Estimated by a model fitted to DFT

{"compound": "cubic Co(100)/orthorhombic Sr2SnS4(010) junction", "method": "estimated r2SCAN+rVV10", "remark": "this method failed a lab check: work of separation", "work of separation [J/m2]": 1.36}
{"compound": "cubic C(111)/tetragonal SnO2(101) junction", "method": "estimated r2SCAN+rVV10", "work of separation [J/m2]": 4.3}
{"compound": "orthorhombic V3B4(001)/trigonal Te(10-10) junction", "method": "estimated r2SCAN+rVV10", "remark": "this method failed a lab check: work of separation", "work of separation [J/m2]": 3.02}
{"compound": "tetragonal TaO2(100)/cubic CdSe(111)A junction", "method": "estimated r2SCAN+rVV10", "remark": "this method failed a lab check: work of separation", "work of separation [J/m2]": 1.07}